Estimated by a model fitted to DFT

An extra K atom between lattice sites adjacent to substitutional Li on the B site in BN (F-43m) was studied in ML-estimated HSE06, where its binding energy, neutral complex from neutral partners equals 6.66 eV.
Within ML-HSE06, the first-neighbour pair formed by an extra Co atom between lattice sites and one Ge atom in place of a host Al atom in α-Al2O3 is found to have a fixed-charge binding energy (q = -4) of 1.05 eV.
Within surrogate HSE06, a nearest-neighbor pair of a scandium atom occupying an aluminum site and magnesium substituting for lanthanum in rhombohedral LaAlO3 is found to have a binding energy (positive if they attract) (between neutral defects) of 0.4 eV.
As on Zr's site next to interstitial H in monoclinic ZrO2 was studied in estimated HSE06, where its binding energy (positive if they attract) (Fermi level at the conduction band's bottom) equals 0.17 eV.
Strontium on the hafnium site beside a potassium atom occupying a hafnium site in monoclinic HfO2 (P21/c) was studied in surrogate HSE06, where its pair binding energy (K_Hf(0) + Sr_Hf(0) → K_Hf–Sr_Hf(0)) equals 1.67 eV.
The nearest-neighbour configuration of a single C interstitial and Y on the Ga sublattice in wurtzite GaN (P63mc) was studied in ML-predicted HSE06, where its binding energy (positive if they attract) (Y_Ga(0) + C_i(0) → Y_Ga–C_i(0)) equals 0.39 eV.
The Si-on-O substitution adjacent to the C-on-Ge substitution in alpha-quartz GeO2 was studied in ML-HSE06, where its pair binding energy (C_Ge(0) + Si_O(-1) → C_Ge–Si_O(-1)) equals 2.02 eV.
Within surrogate HSE06, a magnesium atom occupying a titanium site next to a sodium interstitial in rutile TiO2 is found to have a Fermi-level-dependent binding energy at mid-gap of 0.19 eV.